Properties predicted by machine learning for real and hypothetical materials:

Crystal & Symmetry & Case & Method & Remark & E_f(q = -1, EF = E_VBM) [eV] \\
\hline
CaO₃Ti & R-3m & Ti-site vacancy (V_Ti), at the allowed chemical potentials that minimize its formation energy & ML-r2SCAN with HSE06 band edges & further charges may be stable & 7.07 \\
AgInS2 & I-42d & Cl on S's site, in the growth that favours it most & ML-r2SCAN with HSE06 band edges & further charges may be stable & 3.10 \\
CaZn7Se4O4 & P3m1 & F on O's site, in the growth that favours it most & ML-r2SCAN with HSE06 band edges & further charges may be stable & 3.49 \\
MgO₃Si & R-3 & Li-for-Mg substitution (Li_Mg), at the allowed chemical potentials that minimize its formation energy & ML-r2SCAN with HSE06 band edges & further charges may be stable & 3.17 \\
AlIn₃P₄ & R3m & interstitial H (Hᵢ), at the allowed chemical potentials that minimize its formation energy & ML-r2SCAN+rVV10 with HSE06 band edges & further charges may be stable & 2.99 \\
MgCdSi2As4 & I-4 & F on Si's site, in the growth that favours it most & ML-r2SCAN with HSE06 band edges & further charges may be stable & 3.45 \\
As₃MgNaSi & Pna2₁ & Mg interstitial (Mgᵢ), at the allowed chemical potentials that minimize its formation energy & ML-r2SCAN with HSE06 band edges & further charges may be stable & 4.20 \\
alpha-S₃Tb₂ & - & interstitial H (Hᵢ), at the allowed chemical potentials that minimize its formation energy & ML-r2SCAN with HSE06 band edges & further charges may be stable & 3.03 \\
AsGa₄Sb₃ & P-43m & Te-for-As substitution (Te_As), at the allowed chemical potentials that minimize its formation energy & ML-r2SCAN+rVV10 with HSE06 band edges & further charges may be stable & 2.09 \\
Bi₂O₈PV & R-3m & F-for-O substitution (F_O), at the allowed chemical potentials that minimize its formation energy & ML-r2SCAN with HSE06 band edges & further charges may be stable & 3.95 \\
FeTe₂ & Pnnm & O-for-Te substitution (O_Te), at the allowed chemical potentials that minimize its formation energy & ML-r2SCAN with HSE06 band edges & further charges may be stable & 3.94 \\
HgS₅Zn₄ & P3m1 & Hg-site vacancy (V_Hg), at the allowed chemical potentials that minimize its formation energy & ML-r2SCAN with HSE06 band edges & further charges may be stable & 2.15 \\
Zn2HgSnTe4 & I-42m & Zn vacancy, in the growth that favours it most & ML-r2SCAN+rVV10 with HSE06 band edges & further charges may be stable & 0.76 \\
GeP₄SiZn₂ & I-4 & O-for-P substitution (O_P), at the allowed chemical potentials that minimize its formation energy & ML-r2SCAN with HSE06 band edges & further charges may be stable & 3.53 \\
AgAs₂Ga₃Se₂ & P-4m2 & Sr-for-Ag substitution (Sr_Ag), at the allowed chemical potentials that minimize its formation energy & ML-r2SCAN with HSE06 band edges & further charges may be stable & 3.85 \\
CeMgSeSn & Cc & S-for-Ce substitution (S_Ce), at the allowed chemical potentials that minimize its formation energy & ML-r2SCAN with HSE06 band edges & further charges may be stable & 3.31 \\